Calculated results with some random noise added

monoclinic HfO2, W on the Hf site next to an O interstitial by approximate HSE06 (remark: the host may rearrange around W_Hf–O_i(-4)) -> reaction energy gain for W_Hf(-1) + O_i(-2) + e⁻ → W_Hf–O_i(-4) 0.34 eV